a-SiO2/(Y,Te)O_x/a-HfO2 (Y:Te = 75:25 in the interlayer) | ML-r²SCAN (remark: a learned potential made the glass; this method failed a lab check; the HfO2 is largely crystalline) | shift in threshold voltage: -0.432 V
Ni2HfO4 (Cmmm) | ML-HSE06 | ion-clamped dielectric constant: 4.21
amorphous Al64Mg30Ti6 oxynitride with 10% N | ML-r²SCAN (remark: a learned potential made the glass) | formation energy per atom: -2.84 eV atom⁻¹
junction between InAs0.1875P0.375Sb0.4375 and AlSb, pseudomorphic on GaSb(001) | ML-HSE06 with spin–orbit coupling (remark: this method failed a lab check) | VBO (InAs0.1875P0.375Sb0.4375 − AlSb): 0.11 eV
LiMgO4V(10-1) surface (P2_1) | ML-r2SCAN+U | E_surf: 0.71 J/m^2
As7NdO12 (Im-3) | ML-r2SCAN+U | bulk modulus K: 31.8 GPa
amorphous 42.9SnO2-19In2O3-38.1MgO (mol%) | ML-r²SCAN (remark: a learned potential made the glass) | ε_s: 14.2
Cr (Im-3m), dilute Ga solute | ML-r²SCAN | enthalpy of dissolution of the solute from its elemental form: -0.15 eV